Estimates for ideal, clean interfaces

| Compound | Functional | Remark | Work per unit area to separate the interface into two free surfaces [J/m^2] |
|---|---|---|---|
| hexagonal C(0001)/CsF(110) interface | ML-r²SCAN+rVV10 | this method failed a lab check: work of separation | 0.22 |